Estimates for ideal, clean interfaces

compound & method & remark & result \\
\hline
P6/mmm NdGa2(10-12) on Pca21 PtGeSe(100) & ML-estimated r²SCAN+rVV10 & this method failed a lab check: work of separation & separation work 2.2 J m-2 \\
hexagonal AlTi4N3 (0001) on top of cubic ErMg (111) & ML-estimated r²SCAN+rVV10 & - & separation work 3.2 J m-2 \\
orthorhombic ZrPtGe (001) on top of cubic Li (100) & ML-estimated r²SCAN+rVV10 & - & separation work 2.4 J m-2 \\
orthorhombic Cu2HgSiS4 (010) on top of monoclinic LuNbO4 (22-1) & ML-estimated r²SCAN+rVV10 & - & separation work 0.7 J m-2 \\
cubic BaO (100) on top of rhombohedral La4Ti3O12 (01-12) & ML-estimated r²SCAN+rVV10 & - & separation work 1 J m-2 \\
TiO2 (110) (P42/mnm) on top of trigonal BaZnO2 (10-10) & ML-estimated r²SCAN+rVV10 & - & separation work 2 J m-2 \\
hexagonal Be (10-11) on top of cubic Ti3AlN (100) & ML-estimated r²SCAN+rVV10 & - & separation work 2.9 J m-2 \\
cubic Co2MnGa (100) on top of cubic SrMg (100) & ML-estimated r²SCAN+rVV10 & - & separation work 3 J m-2 \\
R3m MoS2(0001) on I-42d CaGeN2(001) & ML-estimated r²SCAN+rVV10 & - & separation work 0.6 J m-2 \\
Pb (111) deposited on SrMoO4 (112) & ML-estimated r²SCAN+rVV10 & this method failed a lab check: a work of adhesion's change between two substrates & ideal work of separation (W_sep) 0.4 J m-2 \\
cubic YB12 (111) on top of trigonal ZrTe2 (0001) & ML-estimated r²SCAN+rVV10 & - & separation work 0.5 J m-2 \\
I41/a SrZnF4(001) on Im-3 IrP3(100) & ML-estimated r²SCAN+rVV10 & - & separation work 0.5 J m-2 \\
cubic Cu (110) on top of cubic Fe (111) & ML-estimated r²SCAN+rVV10 & - & separation work 4 J m-2 \\
Fm-3m Ag(100) on Fm-3m ThGe(100) & ML-estimated r²SCAN+rVV10 & - & separation work 1.8 J m-2 \\
I41/amd HfSiO4(110) on F-43m InAs(100) & ML-estimated r²SCAN+rVV10 & - & separation work 0.5 J m-2 \\
La (111) deposited on brookite-type TiO2 (110) & ML-estimated r²SCAN+rVV10 & this method failed a lab check: a work of adhesion's change between two substrates & ideal work of separation (W_sep) 2.4 J m-2 \\